Learned estimates of DFT results for materials that may not exist (not simulated directly).

| Crystal | Space group | System | Method | Remark | (0/-1) acceptor level above the valence band [eV] |
|---|---|---|---|---|---|
| melilite-type Ba2ZnGe2O7 | - | substitutional Mn impurity at the Zn site | ML-r2SCAN with HSE06 band edges | further charges may be stable | 5.28 |
| CoSi2N3 | Cmc2_1 | Si-on-N antisite defect | ML-r2SCAN with HSE06 band edges | further charges may be stable | 1.84 |
| Ba2SrAs4 | Fdd2 | substitutional Sn impurity at the As site | ML-r2SCAN+rVV10 with HSE06 band edges | further charges may be stable | 0.73 |
| AgInW2O8 (silver indium tungsten oxide) | P2/c | substitutional Mg impurity at the In site | ML-DD-RSH-CAM | further charges may be stable | 1.09 |
| Li7TaO6 | R3 | Ni on Li's site | ML-HSE06 | further charges may be stable | 4.88 |
| ScVO2(SeO3)2 | P2_1/c | vanadium self-interstitial | ML-r2SCAN with HSE06 band edges | further charges may be stable | 3.08 |
| BiB3O6 (BIBO) | P2_1/c | substitutional C impurity at the O site | ML-HSE06 | further charges may be stable | 2.46 |
| InPS4 | I-4 | substitutional N impurity at the S site | ML-HSE06 | further charges may be stable | 1.03 |
| AgInS2 (silver indium disulfide) | Pna2_1 | substitutional Mg impurity at the In site | ML-r2SCAN with HSE06 band edges | further charges may be stable | 0.10 |
| ordered Mg0.5Cd0.5GeAs2 | I-4 | substitutional Li impurity at the Cd site | ML-r2SCAN+rVV10 with HSE06 band edges | further charges may be stable | 0.01 |
| ordered Mg0.8Cd0.2S | I-4m2 | substitutional Li impurity at the Mg site | ML-r2SCAN with HSE06 band edges | further charges may be stable | 1.07 |
| BaCa2MgSi2O8 | P-3 | substitutional N impurity at the O site | ML-r2SCAN with HSE06 band edges | further charges may be stable | 2.57 |
| ordered MgSiAs1.5P0.5 | C2 | vacant Mg site | ML-HSE06 | further charges may be stable | 0.44 |
| Mg2SnGeP4 | I-4 | V on Ge's site | ML-r2SCAN with HSE06 band edges | further charges may be stable | 1.14 |
| Y3Al5O12 (yttrium aluminium garnet) | Ia-3d | substitutional In impurity at the Y site | ML-r2SCAN with HSE06 band edges | further charges may be stable | 5.16 |
| MgSnSb2 | I-42d | substitutional C impurity at the Sb site | ML-r2SCAN+rVV10 with HSE06 band edges | further charges may be stable | 0.00 |
| Li3Bi6Se9ICl2 | P21/m | Se on Cl's site | ML-HSE06 | further charges may be stable | 0.17 |
| H2ScCrO4 | P-3m1 | substitutional N impurity at the O site | ML-HSE06 | further charges may be stable | 1.91 |
| spinel NiIn2O4 | - | substitutional Pm impurity at the Ni site | ML-r2SCAN with HSE06 band edges | further charges may be stable; 4f levels left out | 3.02 |
| Ca3ZrSi2O9 | P21/c | N on O's site | ML-HSE06 | further charges may be stable | 2.14 |
| Mg3Zn12Bi2Te13Se8 | Cm | vacant Se site | ML-DD-RSH-CAM | further charges may be stable | 1.19 |
| MgHgS2 | Pmc21 | Fe on Mg's site | ML-r2SCAN with HSE06 band edges | further charges may be stable | 2.53 |
| ScAl4Ga3O12 | Cm | substitutional Mg impurity at the Sc site | ML-r2SCAN with HSE06 band edges | further charges may be stable | 1.43 |
| Mg2TaN3 | Cmcm | Ta on N's site | ML-HSE06 | further charges may be stable | 2.51 |
| Sc4Bi2O9 | P-3c1 | substitutional Mg impurity at the Bi site | ML-HSE06 | further charges may be stable | 0.35 |
| Sc2Si2O7 | C2/m | N on O's site | ML-r2SCAN with HSE06 band edges | further charges may be stable | 2.90 |
| BaAlSnH | P3m1 | vacant H site | ML-r2SCAN with HSE06 band edges | further charges may be stable | 0.82 |
| Ag3GeP7 | P2_1/m | substitutional C impurity at the P site | ML-DD-RSH-CAM | further charges may be stable | 0.05 |
| La2Pt2O7 | P-1 | substitutional N impurity at the O site | ML-r2SCAN with HSE06 band edges | further charges may be stable | 1.62 |
| Li2ZnSiS4 | Pc | vacant Si site | ML-r2SCAN with HSE06 band edges | further charges may be stable | 2.57 |
| AgGa2AsSe2 | I-4m2 | As-on-Se antisite defect | ML-r2SCAN with HSE06 band edges | further charges may be stable | 0.77 |